Learned estimates of DFT results for known or invented materials.

ML-r²SCAN+rVV10 shifted to the HSE06 gap gives C₁₄H₁₁KO₄ (space group #15) a birefringence at 589 nm of 0.3.

ML-r²SCAN predicts that ordered Hg₀.₅Zn₀.₅S (space group #115) has a distance to the next conduction band of 2.6 eV.

ML-r²SCAN predicts that CsCl-type NpTe has a volume of 28 Å³/atom.

ML-r²SCAN gives Zn₄P₆N₁₂Se (space group #217) a r2SCAN gap without the coupling of 5.0 eV.

ML-r²SCAN+rVV10 predicts that YLa₂Te₄ (space group #74) has a states at Fermi level with spin-orbit coupling of 0.34 per eV per atom.

ML-r²SCAN gives Ga₂Cu₂SnPRh₂ (space group #123) an elastic constant (C13) of 113 GPa.

ML-HSE predicts that the (120) face of MgAu₂GeS₄ (space group #31) (from the bulk band edges) has an electron affinity of 4.0 eV.

ML-r²SCAN predicts that Zr2Fe2Pd6RhAu4 (space group Pmm2) has a formation energy with spin-orbit coupling of -0.4 eV/atom.

ML-r²SCAN shifted to the HSE06 gap predicts that PtCoNaO₄ (space group #74) has an onset of direct absorption at 10 per μm of 3.9 eV.

ML-r²SCAN predicts that Y3GdO6 (space group Cmc21) has a universal anisotropy index of 0.5.

ML-r²SCAN predicts that Ga₂Pd₂ScSi (space group #157) has a reflectance (650 nm) of 53 %.

ML-r²SCAN+rVV10 gives V₂AuF₁₂ (space group #2) a Young's modulus of 25 GPa.

ML-r²SCAN+rVV10 gives SnSr₃S₅ (space group #140) a vibrational free energy (298 K) of -27 meV/atom.

ML-r²SCAN predicts that RuReTi₂ (space group #123) has a volume of 15 Å³/atom.

ML-r²SCAN gives Au₂Sn₃FeBa₂ (space group #11) a reflectance (dip in reflectance) of 43 %.

ML-r²SCAN gives InCaH₅ (space group #62) a Debye temperature of the mean phonon frequency of 1424 K.